These calculated values have been blurred a little, so none is exact

The O monovacancy directly beside the N_O substitutional defect in hexagonal La2O3 (space group P-3m1) was studied in approximate HSE06 (remark: a level of N_O–v_O may be missing), where its binding energy for E_F pinned at the conduction band's bottom equals -0.42 eV.

Within approximate HSE06, F at a site normally held by O in the first coordination shell of the Ga_Zr substitutional defect in monoclinic ZrO2 is found to have a location of ε(+1/0) above the valence band edge of 0.79 eV.